Surrogate-model predictions for possibly hypothetical materials (not calculations)

According to ML-DFT-r2SCAN, Ir2GeAl (space group P21/m) has an absorption cross section per unit volume of a small sphere in water from 700 to 1350 nm of 6.5 μm²/μm³.